Q: What does ML-r2SCAN+U give for AgCoLaF6 [I4/mcm]?
A: The minimum lattice thermal conductivity is 0.764 W/(m K).

Q: What does ML-r2SCAN+rVV10 give for AgPdRhSr$_{2}$ [P4/mmm, #123] (remark: probably metallic, and in good metals electrons carry most of the heat)?
A: The minimum lattice thermal conductivity is 0.494 W/(m K).

Task: estimate the ML-r²SCAN result for Al$_{2}$As$_{3}$O$_{8}$Se$_{4}$Tl [Pm, #6].
Answer: minimum lattice thermal conductivity 0.708 W/(m K)

Task: estimate the ML-r²SCAN result for AgPd$_{4}$Pt$_{2}$ [C2/m, #12] (remark: probably metallic, and in good metals electrons carry most of the heat).
Answer: minimum lattice thermal conductivity 0.737 W/(m K)

Task: estimate the ML-r²SCAN result for Tm8SiP6 [Fm-3m] (remark: probably metallic, and in good metals electrons carry most of the heat).
Answer: minimum lattice thermal conductivity 0.705 W/(m K)

Task: estimate the ML-r²SCAN result for Au$_{3}$Ba$_{7}$GaZn$_{5}$ [Pmm2, #25] (remark: probably metallic, and in good metals electrons carry most of the heat).
Answer: minimum lattice thermal conductivity 0.284 W/(m K)

Q: What does ML-r²SCAN give for Ba5(AsO4)2(SO4)S [P-1]?
A: The minimum lattice thermal conductivity is 0.714 W/(m K).

Task: estimate the ML-r2SCAN+rVV10 result for S$_{5}$Sb$_{2}$ [Fdd2, #43].
Answer: minimum lattice thermal conductivity 0.336 W/(m K)